Machine-learning estimates, not calculations

2H-WSe2 (space group P63/mmc), Ca on W's site next to Te on Se's site
functional: ML-estimated HSE06 hybrid DFT
remark: shallow levels aren't counted
(−3/−2) CTL above the VBM: 1.1 eV

h-boron nitride, Si–Sr defect pair (Si_B–Sr_B)
functional: ML-estimated HSE06 hybrid DFT
remark: shallow levels aren't counted
(0/+1) CTL above the VBM: 1.53 eV

α-quartz silica (space group P3_221), O–Zr defect pair (O_Si–Zr_Si)
functional: ML-predicted HSE06 hybrid DFT
remark: shallow levels aren't counted
(+1/+2) CTL above the VBM: 0.56 eV

monoclinic zirconia (space group P2_1/c), Ca–Hf defect pair (Ca_Zr–Hf_Zr)
functional: ML-HSE06 hybrid DFT
remark: shallow levels aren't counted
(−2/0) CTL above the VBM: 1.26 eV

ceria (CeO2), C–Cu defect pair (C_O–Cu_i)
functional: surrogate HSE06 hybrid DFT
remark: shallow levels aren't counted
(0/+1) CTL above the VBM: 2.36 eV

tetragonal strontium titanate, S–Zr defect pair (S_O–Zr_Sr)
functional: estimated HSE06 hybrid DFT
remark: shallow levels aren't counted
(0/+1) CTL above the VBM: 3.28 eV

beta-Ga2O3 (space group C2/m), interstitial Be next to interstitial O
functional: estimated HSE06 hybrid DFT
remark: shallow levels aren't counted
(0/+2) CTL above the VBM: 2.06 eV

C (space group Fd-3m), Sc on C's site next to interstitial Ni
functional: estimated HSE06 hybrid DFT
remark: shallow levels aren't counted
(0/+1) CTL above the VBM: 1.53 eV